Tl(0001) on top of matlockite-structured LaOBr(001) / ML-r2SCAN+rVV10 (remark: this method failed a lab check) / contact angle: 114 degrees
Ag(111) on top of spinel-structured MgAl2O4(001) / ML-r2SCAN+rVV10 (remark: this method failed a lab check) / contact angle: 119 degrees
Pt(001) on top of X1 oxyorthosilicate-structured La2SiO5(100) / ML-r2SCAN+rVV10 (remark: this method failed a lab check) / contact angle: 118 degrees
Pb(111) on top of rock salt-structured LiF(001) / ML-r2SCAN+rVV10 (remark: this method failed a lab check) / contact angle: 116 degrees
Bi(0001) on B-ended MgB2(0001) (aluminium diboride structure) / ML-r2SCAN+rVV10 (remark: this method failed a lab check) / contact angle: 0 degrees
Pd(001) on InTaO4(010) (wolframite structure) / ML-r2SCAN+rVV10 (remark: this method failed a lab check) / contact angle: 108 degrees
Sn(100) on HfSiO4(101) (zircon structure) / ML-r2SCAN+rVV10 (remark: this method failed a lab check) / contact angle: 73 degrees
Bi(0001) on top of orthorhombic perovskite-structured LaInO3(010) / ML-r2SCAN+rVV10 (remark: this method failed a lab check) / contact angle: 0 degrees
Au(001) on top of B-ended aluminium diboride-structured NbB2(0001) / ML-r2SCAN+rVV10 (remark: this method failed a lab check) / contact angle: 32 degrees
NiAl(110) on top of Sr-ended orthorhombic perovskite-structured SrHfO3(101) / ML-r2SCAN+rVV10 (remark: this method failed a lab check) / contact angle: 110 degrees
Zr(0001) on LaScO3(100) (orthorhombic perovskite structure) / ML-r2SCAN+rVV10 (remark: this method failed a lab check) / contact angle: 85 degrees
W(110) on MoC(10−11) (tungsten carbide structure) / ML-r2SCAN+rVV10 (remark: this method failed a lab check) / contact angle: 76 degrees
CuAu(101) on top of ilmenite-structured MgTiO3(10−14) / ML-r2SCAN+rVV10 (remark: this method failed a lab check) / contact angle: 114 degrees
Ni(001) on top of B-type pentoxide-structured Ta2O5(100) / ML-r2SCAN+rVV10 (remark: this method failed a lab check) / contact angle: 119 degrees
Ir(111) on PbO(001) (litharge structure) / ML-r2SCAN+rVV10 (remark: this method failed a lab check) / contact angle: 129 degrees
Re(0001) on LiYF4(101) (scheelite structure) / ML-r2SCAN+rVV10 (remark: this method failed a lab check) / contact angle: 146 degrees
Zn(0001) on Ca-ended CaSnO3(010) (orthorhombic perovskite structure) / ML-r2SCAN+rVV10 (remark: this method failed a lab check) / contact angle: 69 degrees
V(110) on top of Hf-ended orthorhombic perovskite-structured SrHfO3(101) / ML-r2SCAN+rVV10 (remark: this method failed a lab check) / contact angle: 107 degrees
Na(110) on top of rock salt-structured LiCl(110) / ML-r2SCAN+rVV10 (remark: this method failed a lab check) / contact angle: 85 degrees
Bi(0001) on top of B-ended aluminium diboride-structured TiB2(0001) / ML-r2SCAN+rVV10 (remark: this method failed a lab check) / contact angle: 0 degrees
Pt(001) on top of rock salt-structured BaO(110) / ML-r2SCAN+rVV10 (remark: this method failed a lab check) / contact angle: 106 degrees
Pt(111) on top of fluorite-structured NiSi2(110) / ML-r2SCAN+rVV10 (remark: this method failed a lab check) / contact angle: 13 degrees
Cu3Au(111) on top of rock salt-structured VC(001) / ML-r2SCAN+rVV10 (remark: this method failed a lab check) / contact angle: 71 degrees
CuAu(101) on top of ThH2-structured Pt2Si(101) / ML-r2SCAN+rVV10 (remark: this method failed a lab check) / contact angle: 40 degrees